Approximate values: calculated results with some random noise added.

For O on N's site next to a vacancy of N in Si2N2O (Cmc21) (remark: O_N–v_N(+4) can rearrange into a lower defect; O_N–v_N(+4) may not be converged; at or just beyond a band edge in HSE06), the approximate HSE06 (4+/2+) charge transition level below the CBM is about 7.5 eV.
Modelling a defect pair of Hf-site Sc and Hf-site Nb in m-hafnium(IV) oxide with approximate HSE06, one finds that the (−/2−) charge transition level below the CBM is 0.80 eV.
The predicted (0/2−) charge transition level below the CBM for interstitial O in 4H-carborundum, using approximate HSE06, is about 0.49 eV.
For the (2+/0) charge transition level below the CBM for a defect pair of interstitial H and Ga-site Si in zinc-blende gallium monoarsenide, the approximate HSE06 value is 1.21 eV.
The approximate HSE06 functional places the (2+/+) charge transition level below the CBM for a defect pair of Si-site P and Si-site Mg in α-quartz silicon(IV) oxide (remark: the host may rearrange around Mg_Si–P_Si(+2); the host may rearrange around Mg_Si–P_Si(+1)) at about 7.63 eV.
With the approximate HSE06 functional, the (2+/+) charge transition level below the CBM for Sc on Hf's site next to Y on Hf's site in monoclinic HfO2 (P21/c) (remark: the host may rearrange around Sc_Hf–Y_Hf(+2); the host may rearrange around Sc_Hf–Y_Hf(+1)) works out to 5.4 eV.
Checked the approximate HSE06 (2+/+) charge transition level below the CBM for a defect pair of a vacancy on the O sublattice and O-site F in c-diindium trioxide and got 0.0 eV.
If approximate HSE06 is used for a defect pair of Zr-site Y and O-site Cl in monoclinic zirconium(IV) oxide, the resulting (0/−) charge transition level below the CBM is 0.85 eV.
Q: What is the approximate HSE06 (2+/+) charge transition level below the CBM for a defect pair of Hf-site Sc and Hf-site Mg in baddeleyite-type hafnium(IV) oxide (remark: the host may rearrange around Mg_Hf–Sc_Hf(+2); the host may rearrange around Mg_Hf–Sc_Hf(+1))? A: 5.1 eV.
The value we adopt for the approximate HSE06 (3+/+) charge transition level below the CBM of a defect pair of a vacancy on the O sublattice and Al-site Ge in corundum (aluminum(III) oxide) (remark: Ge_Al–v_O can rearrange into a lower defect) is about 5.5 eV.
